Predictions of a model fitted to DFT for known or invented materials (not first-principles results)

[ML-r2SCAN+rVV10] Sc2Se3(001) [Fddd]/SiC2N4(110) [Pn-3m] (remark: this method failed a lab check): work of separation = 0.50 J/m²
[ML-r2SCAN+rVV10] AuSn(10-10) [P6_3/mmc]/AlInP2(100) [P-4m2] [zincblende (110)] (remark: this method failed a lab check): work of separation = 1.01 J/m²